Estimates, from a fitted model

Columns: ML-estimated band gap [eV]; ML-estimated bulk modulus [GPa]; ML-estimated formation enthalpy [eV/at.]; ML-estimated shear modulus μ [gigapascals]; ML-estimated maximum zone-centre phonon frequency [cm⁻¹]
Fe11 Si19: 0.68 176 -0.34 130 510
Ba3V1.9Nb0.1O8: 3.61 68 -3.1 32 900
Zr0.6Hf0.4S2: 1.77 37.2 -1.8 26 340
F-43m Hg0.9Cd0.1Te: 0.15 43.0 -0.19 14 150
Gd2CrCoO6: 1.38 168 -2.9 71 650
CrInO4: 1.97 59 -1.8 29 940
GaAs0.13P0.87: 2.12 84 -0.50 54 380
La2Ti3CdS10: 0.94 65 -1.7 30 410
I9 In2 Rb3: 2.41 10.8 -1.1 5.3 170
Imma N0.01Li0.99AlB14: 1.77 184 -0.19 190 1100
I-4m2 KGa2SbSe2: 1.14 28.9 -0.77 16 260
Zn0.66In0.34S: 2.69 56 -0.9 25 350
Li5 O6 Sr2 Y1: 5.93 90 -2.7 59 640
Ba3Fe0.9Cr0.1S4Cl: 1.63 40.7 -2.0 19 400
Zn0.98Cd0.02CN2: 4.15 67 -0.15 23 2100
Zn(ClO3)2: 6.94 20.9 -0.42 13 1100